Surrogate-model predictions for materials that may not exist (not calculations)

We ran ML-G₀W₀@HSE06 with spin-orbit coupling on Li2Al2Te3Se [C2, monoclinic] and found that its predicted band gap is 3.78 eV. When the Sb(0001)/K2NiF4-type Sr2TiO4(001) interface is calculated with ML-r²SCAN+rVV10 with HSE06 band edges, the electron barrier is 2.38 eV. We ran ML-r²SCAN+D3 on amorphous Sb14Ge8Si14Se64 (remark: a learned potential made the glass) and found that its formation energy is -0.28 eV/atom. We ran ML-r²SCAN+rVV10 with HSE06 band edges on cubic ScN(100)/fluorite CaF2(110) and found that its valence offset (film less substrate) is 5.60 eV.